crystal & theory & unrelaxed work of separation [J/m²] \\
\hline
Ta₂Se/SnO monolayer contact & ML-r2SCAN+rVV10 & 0.23 \\